Within ML-r2SCAN+rVV10, Ta-doped La2O3 glass (14 cation % Ta) (remark: a learned potential made the glass) is found to have a modulus of elasticity in tension of 81 GPa.
K4PbCuGeF12 (Cm) was studied in ML-r2SCAN+U, where its rigidity modulus equals 15.7 GPa.
Zr6GeBi2 (P-62m) was studied in ML-DFT (r2SCAN), where its bulk modulus B equals 111 GPa.
Within ML-HSE06 with spin–orbit coupling, the AlGaAs (Al content 37.5%)–AlGaAs (Al content 93.75%) heterointerface, (001) orientation, at the in-plane lattice constant of Si0.25Ge0.75 (remark: this method failed a lab check) is found to have a valence band offset ΔEv (positive if lower in the second layer) of 0.34 eV.
Within ML-r2SCAN+rVV10, Bi(0001) on Si2N2O(110) (sinoite structure) (remark: this method failed a lab check) is found to have a W_sep of 0.54 J m⁻².
InZr2SiN5 (P4/ncc) was studied in ML-DFT (r2SCAN), where its average linear thermal expansion coefficient at 300 K equals 6.5 ppm/K.
Within ML-DFT (r2SCAN), Th3SiS8 (P21/c) is found to have a predicted VBM–CBM gap of 2.34 eV.
CaCd2Sb2 (P-3m1) was studied in ML-hybrid DFT (HSE06), where its predicted VBM–CBM gap equals 0.77 eV.
Zr2Se5 (P21/m) was studied in ML-r2SCAN+rVV10 and HSE06, where its high-frequency dielectric constant ε∞ equals 9.4.
Within ML-DFT (r2SCAN), Ca3ZnO4 (Cmmm) is found to have an ε∞ (r2SCAN) of 3.86.
Y2Cu2Ga3 (C2/m) was studied in ML-DFT (r2SCAN), where its free-carrier plasma frequency equals 4.15 eV.
Within ML-DFT (r2SCAN), InMg2Zn9 (R-3m) is found to have a free-carrier plasma frequency of 6.15 eV.